* Mg3Al on amorphous Al2O3: ML-r2SCAN meta-GGA (remark: a learned potential made the glass) unrelaxed work of separation 1.63 J/m²
* largely disordered AuTi on amorphous ZrO2 with 7 O/nm² between them: ML-r2SCAN meta-GGA (remark: a learned potential made the glass) unrelaxed work of separation 3.94 J/m²
* a-HfSiO₄–Sn₃Mo interface: ML-r2SCAN meta-GGA (remark: a learned potential made the glass) unrelaxed work of separation 0.24 J/m²
* a-HfSiO₄–largely disordered Al₃Ru interface: ML-r2SCAN meta-GGA (remark: a learned potential made the glass) unrelaxed work of separation 1.61 J/m²
* a-HfO₂–Sc₃Hf interface: ML-r2SCAN meta-GGA (remark: a learned potential made the glass) unrelaxed work of separation 4.22 J/m²
* a-HfO₂–largely disordered NiSc interface: ML-r2SCAN meta-GGA (remark: a learned potential made the glass) unrelaxed work of separation 4.15 J/m²
* a-ZrO₂–Pd₃Lu interface: ML-r2SCAN meta-GGA (remark: a learned potential made the glass) unrelaxed work of separation 2.20 J/m²
* ScTa on amorphous Al2O3: ML-r2SCAN meta-GGA (remark: a learned potential made the glass) unrelaxed work of separation 3.99 J/m²
* a-Al₂O₃–NbW interface: ML-r2SCAN meta-GGA (remark: a learned potential made the glass) unrelaxed work of separation 2.72 J/m²
* TaTi on amorphous Al2O3: ML-r2SCAN meta-GGA (remark: a learned potential made the glass) unrelaxed work of separation 3.67 J/m²
* a-HfO₂–Cd₃Sr interface: ML-r2SCAN meta-GGA (remark: a learned potential made the glass) unrelaxed work of separation 1.78 J/m²
* a-ZrO₂–IrCo interface: ML-r2SCAN meta-GGA (remark: a learned potential made the glass) unrelaxed work of separation 2.17 J/m²
* a-Al₂O₃–HfFe interface: ML-r2SCAN meta-GGA (remark: a learned potential made the glass) unrelaxed work of separation 3.23 J/m²
* a-HfSiO₄–crystalline Fe₃Ta interface: ML-r2SCAN meta-GGA (remark: a learned potential made the glass) unrelaxed work of separation 2.11 J/m²
* a-HfSiO₄–Pt₃Rh interface: ML-r2SCAN meta-GGA (remark: a learned potential made the glass) unrelaxed work of separation 0.79 J/m²
* a-HfO₂–AuW interface, with 2 O/nm² at the interface: ML-r2SCAN meta-GGA (remark: a learned potential made the glass) unrelaxed work of separation 2.13 J/m²